Surrogate-model predictions

4H-SiC [P63mc], Se on Si's site next to interstitial H / surrogate HSE06 / binding energy (positive if they attract) (Se_Si(+2) + H_i(+1) → Se_Si–H_i(+3)) -0.79 eV
α-Ge, Li at an interstitial site adjacent to substitutional P on the Ge site / surrogate HSE06 / binding energy in the neutral charge state 0.02 eV
Si2N2O [Cmc21], complex of the Te_O substitutional defect and I substituting for O at nearest-neighbour separation / ML-HSE06 / binding energy for I_O(+1) + Te_O(0) → I_O–Te_O(+1) 0.18 eV
monoclinic HfO2, nearest-neighbor pair of an extra, interstitial H atom and Fe substituting for Hf / estimated HSE06 / binding energy (positive if they attract) (Fe_Hf(-2) + H_i(+1) → Fe_Hf–H_i(-1)) 1.14 eV
hafnon, HfSiO4, Si on Hf's site next to interstitial F / estimated HSE06 / binding energy with the Fermi level at mid-gap 0.58 eV
wurtzite AlN [P63mc], nearest-neighbor pair of interstitial Cl and a Mo atom occupying an Al site / estimated HSE06 / binding energy of the -1 complex 1.15 eV
ZB InP, Fe_i defect with the P vacancy as its nearest neighbour / estimated HSE06 / pair binding energy for a Fermi level at mid-gap 0.85 eV
antiferrodistortive SrTiO3, complex of fluorine in place of one oxygen atom and zinc replacing a titanium atom / ML-estimated HSE06 / binding energy (positive if they attract) (F_O(+1) + Zn_Ti(0) → F_O–Zn_Ti(+1)) 0.24 eV
bixbyite In2O3 [Ia-3], Be_In-Y_In pair / estimated HSE06 / stabilization energy of the pair in Be_In(+1) + Y_In(0) → Be_In–Y_In(+1) 0.37 eV
wurtzite GaN [P63mc], complex of the Nb-on-Ga substitution and substitutional Ca on the Ga site at nearest-neighbour separation / estimated HSE06 / binding energy (positive if they attract) (Fermi level at the valence band's top) 0.71 eV
sphalerite ZnSe, In_Zn-Zr_Zn complex / estimated HSE06 / binding energy, neutral complex from neutral partners 0.16 eV
bulk hexagonal BN, Hf on B's site next to Zn on B's site / ML-HSE06 / complex binding energy for total charge -2 0 eV
β-Ga2O3, single Ni interstitial paired with the Li interstitial at nearest-neighbour distance / ML-HSE06 / binding energy for all-neutral constituents 0.19 eV
zinc-blende GaSb [F-43m], C at a Sb site paired with F substituting for Sb / ML-estimated HSE06 / charge-neutral pair binding energy 0.68 eV
α-quartz SiO2, nearest-neighbor pair of a Cu_i interstitial and Y on the Si site / ML-estimated HSE06 / binding energy at E_F = mid-gap 1.65 eV
hexagonal La2O3 [P-3m1], C_O-K_i pair / estimated HSE06 / neutral-state association energy 2.52 eV
zinc-blende ZnTe, Mo on Zn's site next to Ti on Zn's site / ML-HSE06 / energy released by the reaction Mo_Zn(0) + Ti_Zn(+1) → Mo_Zn–Ti_Zn(+1) 0.16 eV
zinc-blende SiGe, complex of the P-on-Ge substitution and a single C atom replacing Ge at nearest-neighbour separation, an ordered alloy / ML-predicted HSE06 / binding energy of the 0 complex -0.05 eV
rutile SnO2, Mo on the Sn sublattice directly beside an extra Mn atom between lattice sites / estimated HSE06 / binding energy with the Fermi level at the valence band's top -2.54 eV
monoclinic ZrO2, Be at a site normally held by Zr adjacent to substitutional Nb on the Zr site / ML-predicted HSE06 / neutral binding energy 2.77 eV
In0.5Ga0.5As, with In and Ga in alternate (001) planes (the real alloy is mostly random), Sc in place of one Ga atom beside Mg in place of one Ga atom / estimated HSE06 / binding energy associated with Mg_Ga(-1) + Sc_Ga(0) → Mg_Ga–Sc_Ga(-1) -0.02 eV
zinc-blende GaAs, Hf_Ga-Cl_i complex / surrogate HSE06 / binding energy of the neutral pair 1.32 eV
silicon, 1NN complex of a single S atom replacing Si with substitutional Sc on the Si site / surrogate HSE06 / equilibrium binding energy at mid-gap 1.91 eV
wurtzite ZnO, Y at a site normally held by Zn adjacent to Si occupying one O site / surrogate HSE06 / binding energy (positive if they attract) (Si_O(+1) + Y_Zn(+1) → Si_O–Y_Zn(+2)) -0.07 eV
diamond, Al on C's site next to Ga on C's site / ML-predicted HSE06 / binding energy, neutral complex from neutral partners 2.89 eV
cubic GaP, O atom at an interstitial site beside interstitial Ni / ML-estimated HSE06 / defect-pair binding energy for Ni_i(+2) + O_i(0) → Ni_i–O_i(+2) 0.29 eV
rutile TiO2 [P42/mnm], Be_Ti-Cr_i pair / ML-HSE06 / binding energy (positive if they attract) (Be_Ti(-2) + Cr_i(+1) → Be_Ti–Cr_i(-1)) 0.74 eV
zinc-blende CdTe [F-43m], single Cu interstitial in the first coordination shell of Na at a site normally held by Cd / ML-estimated HSE06 / binding energy of the neutral pair 2 eV
litharge-type SnO, complex of substitutional B on the Sn sublattice and a vacancy on the Sn site / ML-predicted HSE06 / binding energy (positive if they attract) (between neutral defects) 1.38 eV
Cu2O [Pn-3m], Be substituting for Cu and one Na atom in place of a host Cu atom on neighbouring sites / ML-predicted HSE06 / equilibrium binding energy at mid-gap 0.4 eV
rutile GeO2, Nb_Ge-Sb_Ge complex / estimated HSE06 / binding energy (positive if they attract) (Fermi level at the valence band's top) -0.29 eV
bulk 2H-MoS2, complex of the Ca-on-Mo substitution and Ca at a site normally held by Mo at nearest-neighbour separation / surrogate HSE06 / neutral binding energy 1.74 eV